Estimated by a model fitted to DFT

Calculations on migration of interstitial Sn in CaF2 (Fm-3m) (fluorite-type, charge +2) with surrogate HSE06 yield a migration enthalpy of 1.71 eV.
With ML-predicted HSE06, we obtain for Ti on the Be sublattice and the O vacancy side by side in wurtzite BeO a binding energy of the pair in charge state +4 of -2.54 eV.
Calculations on the Be_Zn-Cu_Zn complex in wurtzite ZnO (P63mc) with ML-predicted HSE06 yield a complex binding energy, Be_Zn(0) + Cu_Zn(0) → Be_Zn–Cu_Zn(0) of 0.12 eV.
With ML-r2SCAN, we obtain for the +1 state of interstitially diffusing P in WS2 (bulk 2H) a diffusion barrier of 0.89 eV.
Calculations on the H interstitial in the first coordination shell of P occupying one Mg site in MgO (Fm-3m) with ML-predicted HSE06 yield a stabilization energy of the pair in P_Mg(+1) + H_i(-1) → P_Mg–H_i(0) of 2.95 eV.
Calculations on Te_O + V_O complex in charge state 0 in polar orthorhombic HfO2 with ML-estimated HSE06 yield a hopping barrier for long-range diffusion of 3.35 eV.
With ML-predicted HSE06, we obtain for La on Zr's site next to interstitial Fe in monoclinic ZrO2 (P21/c) a reaction energy gain for La_Zr(-1) + Fe_i(0) → La_Zr–Fe_i(-1) of 0.29 eV.
Calculations on the Al-on-Hf substitution paired with Zn occupying one Hf site at nearest-neighbour distance in HfZrO4 (Pc) (an ordered alloy) with estimated HSE06 yield a charge-conserving binding energy for Al_Hf(0) + Zn_Hf(-1) → Al_Hf–Zn_Hf(-1) of 1.25 eV.